Rough figures, taken from calculations and perturbed at random

monoclinic hafnium oxide (P2_1/c), Si_Hf-H_i complex
functional: approximate DFT-HSE06
(+/-) defect level above the top of the valence band: 4.03 eV